Predictions of a model fitted to DFT for real and hypothetical materials (not calculations)

compound; symmetry; functional; estimated energy gap [eV]
Li2Ta3Nb12AsRh3; P4/nmm; ML-HSE06; 0.00
Y15IrO24; R-3; ML-GW (G0W0 from HSE06); 4.62